A machine-learned model estimated all of the following values to approximate the stated functional; they are not calculations or measurements. Some random noise has been added.

At the ML-predicted DFT (r2SCAN) level, the best-site segregation energy for the molybdenum interstitial at the interface of Si(001) with an overlayer of a-AlO1.29N0.14 (remark: an idealized interface; a learned potential made the glass) is about 0.37 eV.
For reference, the ML-predicted DFT (r2SCAN) interface segregation energy (referenced to the dopant inside the semiconductor, negative if the best interface site attracts it) for magnesium substituting for Ge at the buried interface of Ti5Si3-covered Ge(001) (remark: an idealized interface) is -1.62 eV.
The entry for an interstitial carbon atom at the interface of Mn5Ge3 (Mn5Si3 type) on SiGe(110) (remark: an idealized interface) records the ML-predicted DFT (r2SCAN) dopant segregation energy (positive if the dopant prefers the semiconductor interior to every interface site) as -2.11 eV.
The short answer is that the ML-predicted DFT (r2SCAN) best-site segregation energy for interstitial aluminum in the interfacial region of La/Si(001) (remark: an idealized interface) is -2.39 eV.
For the best-site segregation energy of an extra nitrogen atom between lattice sites at the interface of Ni4B3 (relaxed from COD 1510942) on Si(001) (remark: an idealized interface), ML-predicted DFT (r2SCAN) yields -1.81 eV.
Our ML-predicted DFT (r2SCAN) estimate of the minimum segregation energy (interface minus semiconductor interior, at the most favourable site) for the indium-on-Si substitution where RuO2 meets Si(001) (remark: an idealized interface) is -2.1 eV.
The value we adopt for the ML-predicted DFT (r2SCAN) dopant segregation energy of the Sc2Pt/Si(111) interface with silver at an interstitial site (remark: an idealized interface) is about -1.2 eV.
